Estimates, from a fitted model

compound | ML-estimated Debye temperature [K]
FeMn₂Ge₂ | 370
InRu₄Sb₁₂ | 260
YSi4Ru4 | 460
BaFe₂As₂O₇F₂ | 350
Pd₄Ti₃ | 250
PrZrNb | 190
Sc2Bi2PdRu | 220
Ge₆Mn₄Rh₇ | 330